{"formula": "interface of β-In0.25Al0.75GaO3 with β-Ga1.25Al0.75O3 on a (−201) β-In0.25Ga1.75O3 substrate", "xc": "an ML model of a dielectric-dependent hybrid + SOC", "remark": "this method failed a lab check", "valence band offset of β-Al0.75In0.25GaO3 with respect to β-Al0.75Ga1.25O3 [eV]": 0.10}
{"formula": "interface of β-In0.5Al0.5GaO3 with β-AlGa0.5In0.5O3 on a (010) β-Al1.25Ga0.75O3 substrate", "xc": "an ML model of a dielectric-dependent hybrid + SOC", "remark": "this method failed a lab check", "valence band offset of β-Al0.5In0.5GaO3 with respect to β-AlIn0.5Ga0.5O3 [eV]": 0.27}
{"formula": "interface of BiScO3 with Ba0.5Pb0.5Hf0.25Ti0.75O3 on a (001) LaScO3 substrate", "xc": "an ML model of a dielectric-dependent hybrid + SOC", "remark": "this method failed a lab check", "valence band offset of BiScO3 with respect to Ba0.5Pb0.5Hf0.25Ti0.75O3 [eV]": 0.19}
{"formula": "interface of KNbO3 with CaHf0.25Zr0.75O3 on a (001) PbHfO3 substrate", "xc": "an ML model of a dielectric-dependent hybrid + SOC", "remark": "this method failed a lab check", "valence band offset of KNbO3 with respect to CaZr0.75Hf0.25O3 [eV]": 0.73}
{"formula": "interface of β-Ga1.5In0.5O3 with β-Ga0.75Al1.25O3 on a (001) β-AlIn0.5Ga0.5O3 substrate", "xc": "an ML model of a dielectric-dependent hybrid + SOC", "remark": "this method failed a lab check", "valence band offset of β-In0.5Ga1.5O3 with respect to β-Al1.25Ga0.75O3 [eV]": 0.26}
{"formula": "interface of PbTiO3 with SrZrO3 on a (001) Ba0.5Sr0.5HfO3 substrate", "xc": "an ML model of a dielectric-dependent hybrid + SOC", "remark": "this method failed a lab check", "valence band offset of PbTiO3 with respect to SrZrO3 [eV]": 1.51}
{"formula": "interface of β-Al0.25In0.5Ga1.25O3 with β-Al1.25In0.25Ga0.5O3 on a (−201) β-Al0.25In0.25Ga1.5O3 substrate", "xc": "an ML model of a dielectric-dependent hybrid + SOC", "remark": "this method failed a lab check", "valence band offset of β-Al0.25In0.5Ga1.25O3 with respect to β-Al1.25In0.25Ga0.5O3 [eV]": 0.48}
{"formula": "interface of Ba0.5Sr0.5Sn0.25Ge0.75O3 with BaZrO3 on a (001) SrSnO3 substrate", "xc": "an ML model of a dielectric-dependent hybrid + SOC", "remark": "this method failed a lab check", "valence band offset of Ba0.5Sr0.5Sn0.25Ge0.75O3 with respect to BaZrO3 [eV]": 0.45}
{"formula": "interface of PbSnO3 with Pb0.5Sr0.5SnO3 on a (001) PrScO3 substrate", "xc": "an ML model of a dielectric-dependent hybrid + SOC", "remark": "this method failed a lab check", "valence band offset of PbSnO3 with respect to Sr0.5Pb0.5SnO3 [eV]": 0.09}
{"formula": "interface of Ag0.5K0.5NbO3 with PbTi0.5Hf0.5O3 on a (001) BaSn0.5Ge0.5O3 substrate", "xc": "an ML model of a dielectric-dependent hybrid + SOC", "remark": "this method failed a lab check", "valence band offset of K0.5Ag0.5NbO3 with respect to PbHf0.5Ti0.5O3 [eV]": -0.57}
{"formula": "interface of PbTi0.25Hf0.75O3 with CaSn0.5Hf0.5O3 on a (001) PrScO3 substrate", "xc": "an ML model of a dielectric-dependent hybrid + SOC", "remark": "this method failed a lab check", "valence band offset of PbHf0.75Ti0.25O3 with respect to CaHf0.5Sn0.5O3 [eV]": 1.49}
{"formula": "interface of BiGaO3 with AgNb0.5Ta0.5O3 on a (001) KTaO3 substrate", "xc": "an ML model of a dielectric-dependent hybrid + SOC", "remark": "this method failed a lab check", "valence band offset of BiGaO3 with respect to AgTa0.5Nb0.5O3 [eV]": 0.14}
{"formula": "interface of AgNbO3 with PbTiO3 on a (001) KTaO3 substrate", "xc": "an ML model of a dielectric-dependent hybrid + SOC", "remark": "this method failed a lab check", "valence band offset of AgNbO3 with respect to PbTiO3 [eV]": -0.30}
{"formula": "AgTaO3/BiScO3 on NaTaO3(001)", "xc": "an ML model of a dielectric-dependent hybrid + SOC", "remark": "this method failed a lab check", "valence band offset of AgTaO3 with respect to BiScO3 [eV]": -0.23}
{"formula": "interface of β-Ga1.75In0.25O3 with β-AlGaO3 on a (010) β-Al0.75Ga1.25O3 substrate", "xc": "an ML model of a dielectric-dependent hybrid + SOC", "remark": "this method failed a lab check", "valence band offset of β-In0.25Ga1.75O3 with respect to β-AlGaO3 [eV]": 0.01}
{"formula": "interface of β-Ga1.5Al0.5O3 with β-Al0.75In0.5Ga0.75O3 on a (−201) β-Al0.5Ga1.5O3 substrate", "xc": "an ML model of a dielectric-dependent hybrid + SOC", "remark": "this method failed a lab check", "valence band offset of β-Al0.5Ga1.5O3 with respect to β-Al0.75In0.5Ga0.75O3 [eV]": -0.37}